These calculated values have been blurred a little, so none is exact

compound, space group, system, method, remark, result
alpha-quartz silica, -, vacancy–vacancy complex (V_{Si}–V_{O}), approximate hybrid DFT (HSE06), v_O–v_Si(-2) may not be converged, transition level below conduction band (-1/-2) 3.86 eV
IGZO (InGaZnO4), "P2/m, monoclinic", "Sn–Hf complex (Sn_{Ga}–Hf_{In}), an ordered alloy", approximate hybrid DFT (HSE06), Hf_In–Sn_Ga(+2) can rearrange into a lower defect, binding energy (positive if they attract) (between neutral defects) -0.19 eV
HfZrO4, Pc, "Mg on Hf's site next to Sr on Hf's site, an ordered alloy", approximate hybrid DFT (HSE06), the host may rearrange around Mg_Hf–Sr_Hf(+1), transition level above valence band (+1/0) 0.72 eV
cubic yttrium oxide, -, H–H complex (H_{i}–H_{i}), approximate hybrid DFT (HSE06), -, transition level above valence band (0/-2) 3.95 eV
SnO2, P42/mnm, "Y migration by the vacancy mechanism, rutile, on Sn's site, paired with a vacancy of Sn, charge -5", approximate DFT (r2SCAN), "r2SCAN's barrier changed by -0.40 eV from the smaller supercell to the larger, so it may not be converged in the cell's size; The guest and the vacancy have formal charges of one sign, so they may repel, and be kept together only by the definition", migration barrier (in all three dimensions) 2.42 eV
zinc-blende CdTe, F-43m, Na on Cd's site next to P on Te's site, approximate hybrid DFT (HSE06), -, binding energy (positive if they attract) (Na_Cd(-1) + P_Te(-1) → Na_Cd–P_Te(-2)) -0.5 eV
rock salt magnesium oxide, -, Li–Li complex (Li_{Mg}–Li_{Mg}), approximate hybrid DFT (HSE06), -, binding energy (positive if they attract) (Fermi level at the valence band's top) 0.79 eV
3C-silicon carbide, -, "Cr_{i} diffusion, singly positive, unpaired electrons: 5", approximate DFT (r2SCAN), -, migration barrier (in all three dimensions) 3.3 eV